Pd (110)/1L-α-In2Se3 (octahedral In down) junction; ML-r2SCAN+rVV10 with HSE06 band edges (remark: this method failed a lab check); Schottky barrier height for electrons -0.2 eV
NbSn2 on top of Si (111); ML-r2SCAN with HSE06 band edges (remark: this method failed a lab check); Schottky barrier height for electrons 0.5 eV